These calculated values have been blurred a little, so none is exact

[approximate HSE06] α-Al2O3 in R-3c, C on O's site next to interstitial H: (+/0) charge transition level above the VBM = 3.06 eV
[approximate HSE06] Si-I, Pt-H pair (Pt_Si–H_i): binding energy Eb for neutral defects (positive if bound) = 1.79 eV
[approximate HSE06] 3C-SiC, Al-N pair (Al_Si–N_C) (remark: Al_Si(0) may not be converged): binding energy Eb for p-type limit, EF = Ev (positive if bound) = 0.36 eV
[approximate HSE06] baddeleyite-type HfO2, Sn-Sn pair (Sn_Hf–Sn_Hf): binding energy Eb for Sn_Hf²⁻ + Sn_Hf⁰ -> (Sn_Hf–Sn_Hf)²⁻ (positive if bound) = 0.07 eV
[approximate HSE06] wurtzite GaN in P63mc, F on N's site next to P on N's site: (2+/0) charge transition level below the CBM = 1.47 eV
[approximate HSE06] beta-Si3N4, P-O pair (P_Si–O_i): (0/-) charge transition level above the VBM = 1.35 eV
[approximate HSE06] α-quartz SiO2 in P3221, As on Si's site next to Ge on Si's site: binding energy Eb for neutral defects (positive if bound) = 0.41 eV
[approximate HSE06] zinc-blende Si0.5Ge0.5, As-P pair (As_Si–P_Ge), an ordered alloy (remark: As_Si–P_Ge can rearrange into a lower defect): (+/0) charge transition level above the VBM = 0.26 eV